Machine-learning estimates, not calculations

When Mn on Ga's site next to Y on Ga's site in wurtzite GaN [P63mc] is calculated with estimated HSE, the binding energy for (Mn_Ga–Y_Ga) (q = +2) formed from Mn_Ga (q = +2) + Y_Ga (q = 0) (energy released on pairing) is 0.22 eV.